Machine-learning estimates (not calculations):

| compound | symmetry | system | functional | work function [eV] |
|---|---|---|---|---|
| Ta5Si4 | Cmce | (401) surface | ML-r2SCAN | 4.4 |
| tetragonal ZnHf$_{2}$Mg$_{6}$ | I4/mmm | (001)-oriented surface | ML-r2SCAN+rVV10 | 3.4 |